Predictions of a model fitted to DFT for materials that may not exist (not simulated directly)

compound, symmetry, functional, result
tetragonal CsZrSb(001), "I4/mmm, #139", ML-RPBE, *OOH adsorption energy ΔE from RPBE 2.49 eV
hexagonal Ti10Sn3Au3(10-12), "P-62m, #189", ML-DFT-r2SCAN, work function φ 4.10 eV
monoclinic Ba3MgAl12Fe3Ir2, "C2/m, #12", ML-DFT-r2SCAN, G 43.1 GPa
cubic Ba4Fe3Si20(111), "Pm-3n, #223", ML-DFT-r2SCAN, specific surface energy 0.90 J/m2